crystal & method & remark & Schottky barrier height for electrons [eV] \\
\hline
LaRu₂(111) [Fd3̄m]/BeO(0001)A [P6₃mc] contact & ML-r2SCAN+rVV10 with HSE06 band edges & this method failed a lab check & 4.69 \\